Rough figures, taken from calculations and perturbed at random

Within approximate DFT-r2SCAN, migration of the Fe_In–V_In pair in bixbyite In₂O₃ (q = -3, unpaired electrons: 5) is found to have a migration barrier (in all three dimensions) of 2.06 eV. Within approximate DFT-r2SCAN, P hopping between interstitial positions in zincblende BAs (q = -1) is found to have a migration barrier (in all three dimensions) of 1.89 eV. A Ta atom occupying a Hf lattice site complexed with a C atom occupying an O lattice site (TaHf–CO) in m-HfO₂ was studied in approximate DFT-HSE06, where its transition level above valence band (+2/-1) equals 3.35 eV. Within approximate DFT-HSE06, a substitutional Sb impurity complexed with a substitutional Au impurity (SbSi–AuSi) in Si is found to have a transition level above valence band (0/-1) of 0.49 eV. The Cu interstitial complexed with a S atom occupying an O lattice site (Cuᵢ–S_O) in α-quartz SiO₂ (P3₂21) was studied in approximate DFT-HSE06, where its binding energy (positive if they attract) (between neutral defects) equals 0.86 eV. Within approximate DFT-HSE06, a vacancy on the As sublattice complexed with an O atom occupying an As lattice site (VAs–OAs) in AlAs (remark: the host may rearrange around O_As–v_As(-1); O_As–v_As can rearrange into a lower defect) is found to have a binding energy (positive if they attract) (O_As(0) + v_As(-1) → O_As–v_As(-1)) of 1.47 eV. Within approximate DFT-HSE06, a vacancy of Zn next to a vacancy of Zn in zinc-blende ZnSe (F-43m) (remark: v_Zn–v_Zn can rearrange into a lower defect) is found to have a binding energy (positive if they attract) (v_Zn(-2) + v_Zn(-2) → v_Zn–v_Zn(-4)) of -1.21 eV. Within approximate DFT-HSE06, a Mg atom occupying a Si lattice site complexed with a Ga atom occupying a Si lattice site (MgSi–GaSi) in 4H-SiC is found to have a binding energy (positive if they attract) (Ga_Si(-1) + Mg_Si(0) → Ga_Si–Mg_Si(-1)) of 0.25 eV.